Estimates for ideal, clean interfaces

tetragonal Zr₉S₂ (001) on cubic SrSe (100) by estimated r2SCAN+rVV10 (remark: this method failed a lab check: work of separation) -> work of separation (WoS) 1.1 J/m^2
orthorhombic CoB (110) on hexagonal Cd (101̄1) by estimated r2SCAN+rVV10 -> work of separation (WoS) 2.6 J/m^2
hexagonal Nb₃S₄ (101̄0) on pyrite-type PdSb₂ (100) by estimated r2SCAN+rVV10 -> work of separation (WoS) 1.3 J/m^2
FeSi-type PdGa (110) on cubic Rb₂Se (110) by estimated r2SCAN+rVV10 (remark: this method failed a lab check: work of separation) -> work of separation (WoS) 0.8 J/m^2